Machine-learning estimates, not calculations

We ran surrogate r²SCAN+rVV10 on CuAu(101) deposited on OsO2(110) (rutile type) (remark: this method has passed no lab check, and failed one on pairs that react) and found that its work of separation (WoS) is 1.59 J m⁻².

When Au(001) deposited on YVO4(110) (zircon type) is calculated with surrogate r²SCAN+rVV10 (remark: this method failed a lab check: a work of adhesion's change between two substrates), the work of separation (WoS) is 0.57 J m⁻².

We ran surrogate r²SCAN+rVV10 on Pm-3m HoHg(110) on F-43m YNiSb(110) (remark: this method failed a lab check: work of separation) and found that its work of interfacial separation is 2.14 J m⁻².

We ran surrogate r²SCAN+rVV10 on a film of rhombohedral CaCO3(0001) on hexagonal Na3P(10-10) and found that its work of interfacial separation is 0.7 J m⁻².

When a film of trigonal Ta2C(0001) on perovskite GdScO3(110) is calculated with surrogate r²SCAN+rVV10 (remark: this method failed a lab check: work of separation), the work of interfacial separation is 2.22 J m⁻².

We ran surrogate r²SCAN+rVV10 on R-3m Y2C(10-14) on Fm-3m LuS(100) and found that its work of interfacial separation is 2.25 J m⁻².

When a film of trigonal TiTe2(0001) on rhombohedral RbLaO2(0001) is calculated with surrogate r²SCAN+rVV10 (remark: this method failed a lab check: work of separation), the work of interfacial separation is 0.37 J m⁻².

We ran surrogate r²SCAN+rVV10 on a film of rhombohedral AlF3(10-11) on rhombohedral NaNO3(0001) and found that its work of interfacial separation is 0.81 J m⁻².

When a film of hexagonal NiSb(10-11) on orthorhombic FeP2(101) is calculated with surrogate r²SCAN+rVV10 (remark: this method failed a lab check: work of separation), the work of interfacial separation is 2.77 J m⁻².

When a film of MAX-phase Zr2InN(0001) on rhombohedral PdCoO2(01-15) is calculated with surrogate r²SCAN+rVV10, the work of interfacial separation is 4.51 J m⁻².

We ran surrogate r²SCAN+rVV10 on a film of fcc Pt(111) on tetragonal ZrS(001) and found that its work of interfacial separation is 3.15 J m⁻².

When P213 CoSi(110) on Cc Cu2SnS3(010) is calculated with surrogate r²SCAN+rVV10 (remark: this method failed a lab check: work of separation), the work of interfacial separation is 1.6 J m⁻².

When a film of ε-GaSe(0001) on rhombohedral YOF(01-12) is calculated with surrogate r²SCAN+rVV10, the work of interfacial separation is 0.43 J m⁻².

We ran surrogate r²SCAN+rVV10 on a film of orthorhombic KCuO2(010) on tetragonal BaO2(001) and found that its work of interfacial separation is 0.24 J m⁻².

We ran surrogate r²SCAN+rVV10 on a film of NaCl-type ThGe(100) on cubic TiCoSb(110) (remark: this method failed a lab check: work of separation) and found that its work of interfacial separation is 2.23 J m⁻².

We ran surrogate r²SCAN+rVV10 on a film of cubic ZrN(100) on hexagonal Ho(10-11) and found that its work of interfacial separation is 2.22 J m⁻².